crystal	space group	theory	interband part of Im ε(ω) at a photon energy of 0.5 eV
orthorhombic Y$_{6}$MgTi$_{5}$	Cmmm	ML-r2SCAN meta-GGA	50
BaPd2Si4	I4/mmm	ML-r2SCAN meta-GGA	68
cubic Ni$_{2}$CrGa	F-43m	ML-r2SCAN meta-GGA	30.6
tetragonal Ca$_{4}$GaSb$_{4}$	P4$_{2}$/nmc	ML-r2SCAN+rVV10	15.1